formula  space group  functional  phonon contribution to the Helmholtz free energy (T = 200 K) [meV per atom]
WCo2NpO8  Cmcm  ML-r²SCAN+U  54.8
BaVAgSeO7  P312  ML-r²SCAN  50.1
ordered Bi2Te0.5Se2.5  I4/m  ML-r²SCAN  -26.3
Np2Ca2O7  Pm  ML-r²SCAN  43.4
ordered Mg0.75Zn0.25Se  P-43m  ML-r²SCAN+rVV10  10.3
CaZn2S3  Cc  ML-r²SCAN  15.2
Sr2B5H11Br4  R32  ML-r²SCAN  147.9
Zn2AsO4Cl  P2_1/m  ML-r²SCAN+U  46.7
RhAl2Be2GdSe8  P3m1  ML-r²SCAN+rVV10  19.1
YScB2O6  R-3  ML-r²SCAN  89.1
Cu4CdAl  Fmmm  ML-r²SCAN  5.3
Tl2VGaAsRhF12  P-1  ML-r²SCAN+U  27.0
Ti2PbC  P63/mmc  ML-r²SCAN  37.2
dicalcium germanate (Ca2GeO4)  Fddd  ML-r²SCAN  55.1
V2ScO4  Fd-3m  ML-r²SCAN  60.5
Cu2CoF6  C2/m  ML-r²SCAN  33.1
GaScCO  P-1  ML-r²SCAN  59.5
Ti6Co7Al16  Fm-3m  ML-r²SCAN  36.5
ordered TlSn0.5Ge0.5IBr2  Pnma  ML-r²SCAN+rVV10  -40.9
Y2SrGe3O10  C2  ML-r²SCAN  56.7
Zn3Si4BiRu4  Pnma  ML-r²SCAN  21.9
LaBe3H9  P-3m1  ML-r²SCAN  168.9
InZr2TeC2  P1  ML-r²SCAN+rVV10  34.9
Re2SC  P6_3/mmc  ML-r²SCAN  45.2
RaOHI  P3m1  ML-r²SCAN+rVV10  60.5
Sr3Mg2Fe2As4  P-3m1  ML-r²SCAN  4.1
Sr2Ge7O16  P-4b2  ML-r²SCAN  65.6
rubidium chloride (RbCl)  Fm-3m  ML-r²SCAN+rVV10  -22.9
Hg2O2F3  C2/c  ML-r²SCAN  12.7
La6Zn7Ga16  Fm-3m  ML-r²SCAN  -6.4
CsSbO3  R-3  ML-r²SCAN  42.8
Rb3KTl2F6  C2/m  ML-r²SCAN  -12.6